Machine-learning estimates (not simulated directly).

We ran ML-DFT-r2SCAN on tetragonal PdIr2Zn2Mn2 (P4/mmm, no. 123) and found that its shear modulus is 80 GPa. We ran ML-DFT-r2SCAN on tetragonal Rb6Ta5Ge8C3 (P-4, no. 81) and found that its shear modulus is 22 GPa. When orthorhombic NiAg3ZnB3 (Pmmm, no. 47) is calculated with ML-DFT-r2SCAN, the shear modulus is 50 GPa. We ran ML-DFT-r2SCAN on hexagonal Sm2Nb12Ni3As6 (P63/mmc, no. 194) and found that its shear modulus is 84 GPa.